Estimated by a model fitted to DFT

Calculations on P on Zr's site next to interstitial F in HfZrO4 (space group Pc) (an ordered alloy) with ML-predicted HSE yield a pair binding energy for neutral defects (positive means attraction) of 4.21 eV.
With ML-estimated HSE, we obtain for the (Y_{Hf} + In_{Hf}) complex in polar orthorhombic hafnia (space group No. 29) a pair binding energy for In_{Hf}⁻ + Y_{Hf}⁻ → (In_{Hf}–Y_{Hf})²⁻ (positive means attraction) of -0.14 eV.
Calculations on the (Te_{N} + Li_{Ga}) complex in wurtzite gallium(III) nitride with ML-predicted HSE yield a pair binding energy for neutral defects (positive means attraction) of 5.12 eV.
Calculations on K on Zr's site next to a vacancy of O in monoclinic ZrO2 (space group P21/c) with ML-HSE yield a pair binding energy for K_{Zr}³⁻ + V_{O}⁰ → (K_{Zr}–V_{O})³⁻ (positive means attraction) of 0.6 eV.
Calculations on the (V_{C} + P_{Si}) complex in 4H-silicon carbide with estimated HSE yield a pair binding energy for P_{Si}⁺ + V_{C}⁰ → (P_{Si}–V_{C})⁺ (positive means attraction) of 1.15 eV.
With ML-estimated HSE, we obtain for Ag on Si's site next to S on Si's site in diamond cubic Si (space group Fd-3m) a pair binding energy for Fermi level at the conduction band minimum (positive means attraction) of 2.25 eV.
Calculations on the (Crᵢ + Zn_{Ga}) complex in zinc-blende gallium(III) arsenide with ML-predicted HSE yield a pair binding energy for neutral defects (positive means attraction) of 1.53 eV.